Neural-network predictions for possibly hypothetical materials (not simulated directly).

At the ML-r2SCAN+rVV10 with HSE06 band edges level, the CoSi2 (111)/monolayer WSSe (Se side down) contact (remark: this method failed a lab check) shows an electron barrier of 1.68 eV. At the ML-r2SCAN+rVV10 with HSE06 band edges level, the Zn (10-10)/monolayer SnSe contact (remark: this method failed a lab check) shows an electron barrier of 0.74 eV. According to ML-r2SCAN+rVV10 with HSE06 band edges, the RuO2 (110)/monolayer α-In2Se3 (tetrahedral In down) contact (remark: this method failed a lab check) has an electron barrier of 0.96 eV. At the ML-r2SCAN+rVV10 with HSE06 band edges level, monolayer antimonene on IrO2(110) (remark: this method failed a lab check) shows an electron barrier of 0.81 eV.